formula & space group & case & functional & remark & result \\
\hline
Zn3Pt & Cmcm & - & ML-DFT (r2SCAN) & - & transverse sound speed 2.0 km/s \\
ThSeS & Pnma & nitrogen incorporated on the sulfur sublattice & ML-hybrid DFT (HSE06) & further charges may be stable & transition level below conduction band (0/-1) 1.1 eV \\